Surrogate-model predictions

When Al (111) on a MgF2 (101) substrate is calculated with ML-predicted r2SCAN+rVV10 (remark: this method failed a lab check: a work of adhesion's change between two substrates), the work of separation is 0.3 J/m².
When the ThGe (100)/SrZn2As2 (0001) interface is calculated with ML-predicted r2SCAN+rVV10 (remark: this method failed a lab check: work of separation), the work of separation is 1.2 J/m².